Predictions of a model fitted to DFT for known or invented materials (not simulated directly)

ML-r2SCAN+rVV10 with HSE06 band edges run on SiSeS [C2/m], H on S's site, in the growth that favours it most (remark: further charges may be stable) finished: defect formation energy at mid-gap = 1.93 eV